formula, space group, theory, Debye temperature from the mean phonon frequency [K]
YTlTe2, R-3m, ML-r²SCAN, 168